ML estimates for real and hypothetical materials

ML-r2SCAN+rVV10 run on non-crystalline Sn0.81Zr0.14La0.05Ox (remark: a learned potential made the glass) finished: density = 6.38 g/cm3
ML-r2SCAN meta-GGA run on zirconium titanium platinum antimonide ZrTi2Pt4Sb4 in I-42m finished: bulk modulus K = 131 GPa
ML-HSE06 on a learned potential's paths run on C6H4N2O4 in P21/c, diffusion of interstitial O, ion charge: -2, path: the easiest finished: migration energy barrier = 0.71 eV
ML-r2SCAN+rVV10 run on CdCu2GePt3S10 in R-3 finished: bulk modulus K = 96 GPa
ML-r2SCAN+rVV10 run on magnesium calcium fluoride Mg2CaF6 in Pbcn, (311) surface plane finished: ionization energy = 8.56 eV
ML-r2SCAN on a learned potential's paths run on copper chromium zirconium sulfide CuCrZrS4 in Cm, Zr diffusion via vacancies, ion charge: 1, path: the easiest finished: migration energy barrier = 1.41 eV
ML-r2SCAN meta-GGA run on GaIn on amorphous HfSiO4 (remark: a learned potential made the glass) finished: unrelaxed W_sep = 0.30 J/m²
ML-r2SCAN+rVV10 run on ScSbS3 in Pnma, (210) surface finished: ionization energy = 5.87 eV
ML-r2SCAN with HSE06 band edges run on Ba2SiO4 in Pnma, Al on Si's site (remark: further charges may be stable) finished: (0/−1) acceptor level above the valence band = 1.21 eV
an ML model of a dielectric-dependent hybrid + SOC run on KNb0.5Sb0.5O3–SrZrO3 heterointerface, pseudomorphic on BiScO3(001) (remark: this method failed a lab check) finished: conduction band lineup (SrZrO3 measured from KNb0.5Sb0.5O3) = 1.48 eV
ML-r2SCAN meta-GGA run on intermetallic La2Pd4ZnIn3 in P-4m2 finished: predicted VBM–CBM gap = 0.00 eV
ML-HSE06 hybrid DFT run on Ra4TiO6 in R-3c finished: optical dielectric constant = 4.17